Estimates for ideal, clean interfaces

estimated r2SCAN+rVV10 run on Cmcm VB(111) on R-3m RbHoS2(0001) (remark: this method failed a lab check: work of separation) finished: work of separation W_sep = 0.36 J m⁻²